Estimates for ideal, clean interfaces

YGe3(001) [Cmcm]/GdVO4(110) [I41/amd] was studied in estimated r2SCAN+rVV10 (remark: this method failed a lab check: work of separation), where its work of separation equals 1 J/m².